Surrogate-model predictions

With ML-predicted r²SCAN+rVV10, we obtain for Pnma ZrGe(010) on R3m NiS(11-20) a work of separation of 2.41 J/m².

With ML-predicted r²SCAN+rVV10, we obtain for a ZrMo₂(110) [Fd-3m]/GdAlO₃(100) [Pnma] junction (remark: this method failed a lab check: work of separation) a work of separation of 2.46 J/m².

With ML-predicted r²SCAN+rVV10, we obtain for a VB(010) [Cmcm]/CaTi₂O₄(010) [Cmcm] junction a work of separation of 3.3 J/m².

Calculations on an AlP(111)B [F-43m]/SrCuAs(0001) [P6₃/mmc] junction with ML-predicted r²SCAN+rVV10 yield a work of separation of 1.07 J/m².

With ML-predicted r²SCAN+rVV10, we obtain for a CaCd₂Sb₂(0001) [P-3m1]/InSb(111)A [F-43m] junction a work of separation of 0.76 J/m².

Calculations on an YGe(001) [Cmcm]/TaB₂(0001) [P6/mmm] junction with ML-predicted r²SCAN+rVV10 yield a work of separation of 3.05 J/m².

With ML-predicted r²SCAN+rVV10, we obtain for Pnma LaRhO3(110) on Fddd RuAl2(101) a work of separation of 2.68 J/m².

Calculations on a CdBr₂(0001) [P6₃mc]/Ca₂SnO₄(101) [Pbam] junction with ML-predicted r²SCAN+rVV10 yield a work of separation of 0.32 J/m².

Calculations on a PtSi(011) [Pnma]/Pd₄S(100) [P-42₁c] junction with ML-predicted r²SCAN+rVV10 yield a work of separation of 3.69 J/m².

Calculations on P63/mmc Ti(0001) on F-43m ScPtSb(110) with ML-predicted r²SCAN+rVV10 (remark: this method failed a lab check: work of separation) yield a work of separation of 3.11 J/m².

With ML-predicted r²SCAN+rVV10, we obtain for a ScSi(010) [Cmcm]/LaSF(001) [P4/nmm] junction (remark: this method failed a lab check: work of separation) a work of separation of 1.04 J/m².

With ML-predicted r²SCAN+rVV10, we obtain for a ThTe(110) [Pm-3m]/Co₂FeSi(100) [Fm-3m] junction a work of separation of 2.95 J/m².

With ML-predicted r²SCAN+rVV10, we obtain for a TiSi₂(001) [Fddd]/ZrN(100) [Fm-3m] junction a work of separation of 2.15 J/m².

With ML-predicted r²SCAN+rVV10, we obtain for a WSi₂(110) [I4/mmm]/LaPd₃(111) [Pm-3m] junction a work of separation of 2.79 J/m².

With ML-predicted r²SCAN+rVV10, we obtain for a ScNi₂(100) [Fd-3m]/In(101) [I4/mmm] junction a work of separation of 2.66 J/m².

With ML-predicted r²SCAN+rVV10, we obtain for a La₂O₂S(0001) [P-3m1]/Ge₂Sb₂Te₅(0001) [P-3m1] junction a work of separation of 0.44 J/m².

With ML-predicted r²SCAN+rVV10, we obtain for C2/m Pt3Si(11-1) on Pm-3n Mo3Si(110) a work of separation of 4.83 J/m².

With ML-predicted r²SCAN+rVV10, we obtain for P4132 Nb3Al2C(100) on P-421m AgYTe2(001) (remark: this method failed a lab check: work of separation) a work of separation of 1.75 J/m².

With ML-predicted r²SCAN+rVV10, we obtain for Fm-3m LiH(100) on C2/m As2Te3(001) a work of separation of 0.31 J/m².

Calculations on a TiH₂(101) [I4/mmm]/LiO(10-12) [P6₃/mmc] junction with ML-predicted r²SCAN+rVV10 (remark: this method failed a lab check: work of separation) yield a work of separation of 3.46 J/m².

With ML-predicted r²SCAN+rVV10, we obtain for a Zr₂InN(10-10) [P6₃/mmc]/HoTl(110) [Pm-3m] junction a work of separation of 1.63 J/m².

With ML-predicted r²SCAN+rVV10, we obtain for a Pt₂Ge₃(001) [Pnma]/Ti₆Ge₅(010) [Ibam] junction a work of separation of 2.92 J/m².

Calculations on P63/mmc Pt2Si3(0001) on I4/mmm Y2BiO2(101) with ML-predicted r²SCAN+rVV10 yield a work of separation of 1.8 J/m².

With ML-predicted r²SCAN+rVV10, we obtain for a SrZrO₃(110) [Pm-3m]/AlN(10-10) [P6₃mc] junction a work of separation of 2.15 J/m².

Calculations on an Y₃Ge₄(001) [Cmcm]/Mo₅Si₃(101) [I4/mcm] junction with ML-predicted r²SCAN+rVV10 yield a work of separation of 2.88 J/m².

With ML-predicted r²SCAN+rVV10, we obtain for a FeAl₃Si₂(110) [Pbcn]/TiSb₂(112) [I4/mcm] junction a work of separation of 1.66 J/m².

Calculations on a TaP(101) [I4₁md]/PtAs₂(110) [Pa-3] junction with ML-predicted r²SCAN+rVV10 (remark: this method failed a lab check: work of separation) yield a work of separation of 2.75 J/m².

With ML-predicted r²SCAN+rVV10, we obtain for a ZrO₂(111) [Fm-3m]/Be₂C(111) [Fm-3m] junction a work of separation of 0.75 J/m².

Calculations on a Mo(110) [Im-3m]/Ta₃S₂(010) [Aem2] junction with ML-predicted r²SCAN+rVV10 yield a work of separation of 2.12 J/m².

Calculations on R-3 Pd20Te7(01-12) on C2/m HgCdO2(11-1) with ML-predicted r²SCAN+rVV10 (remark: this method failed a lab check: work of separation) yield a work of separation of 0.98 J/m².

Calculations on an IrSi(101) [Pnma]/HoTl(110) [Pm-3m] junction with ML-predicted r²SCAN+rVV10 yield a work of separation of 2.77 J/m².

Calculations on a SrZrO₃(110) [Pm-3m]/LiI(100) [Fm-3m] junction with ML-predicted r²SCAN+rVV10 yield a work of separation of 0.65 J/m².